Estimates from a network trained on simulations for real and hypothetical materials

With ML-r2SCAN+rVV10 with HSE06 band edges, we obtain for a Sb (0001) coating on Hf-terminated SrHfO3 (010) (orthorhombic perovskite structure) a ΦBn of 3.36 eV.